Estimates, from a fitted model

Columns: ML-estimated enthalpy of formation ΔH_f [eV/at.]; ML-estimated Debye temperature [K]; ML-estimated mean atomic volume [Å³/atom]; ML-estimated thermal conductivity [W/(m K)]
LaAl₀.₆Co₄.₄ is -0.17 282 14.91 12.0
RhCo₂Si is -0.42 401 11.67 29.0
CoH₂SeO₅ is -1.05 359 10.68 2.29
La₅Mg₃ is -0.14 179 32.8 6.5
InMnO₄ is -1.68 460 11.66 5.3
ClF (chlorine monofluoride) (Fm-3m, No. 225) is -0.46 167 20.1 1.79
AlCl₁₁Sn₂ is -1.29 149 29.9 0.88
RhCo₃Br₉ is -0.67 148 25.7 1.60
CrSe3 is -0.49 228 21.0 2.48
Ce₂Al₁₂Si₃Sn₂O₁₉ is -2.89 540 13.58 3.68
Cu₂SiSe₄ is -0.36 209 21.5 2.52
CuSiF₆ (copper(II) hexafluorosilicate) is -2.85 364 11.67 3.20
Li8S (P42/mnm) is -0.48 383 18.74 40.9
IrGd₂ is -0.62 171 25.1 6.5
GaYFe₂ (Fm-3m, No. 225) is -0.34 352 16.61 7.7
O₈Rb₇Sc₃ is -2.46 261 20.7 1.36
SBr4 is -0.13 116 32.7 0.98
NiFeO₂ (R-3m, No. 166) is -1.36 480 10.02 13.2
Mg₃Gd₈ is -0.12 187 30.4 6.4
Ta₂Mg₄Cs₃H₆N₉ is -0.75 297 14.53 1.82
NCl3 is 0.09 160 25.0 1.58
AlNi2 is -0.49 439 11.57 36.3
FeC₄H₆O₇ is -0.86 346 10.27 2.13
EuSiF₆ is -3.78 312 13.20 2.29
CrPr₂N₂ is -1.23 324 16.49 3.21
Sn2B2Te5 is -0.10 165 27.1 1.16
Co₃N (tricobalt nitride) is 0.03 429 9.86 6.7
Zn₂NCl₀.₃Br₀.₇ is -0.68 296 17.76 3.15
Rh₅Zr is -0.41 403 14.90 29.5
Cd₂C is 0.58 291 16.28 16.7
Mo₀.₅₄W₀.₄₆S₂ is -0.95 285 17.75 76
Sr3Ca15SiS20 is -2.34 390 23.5 3.55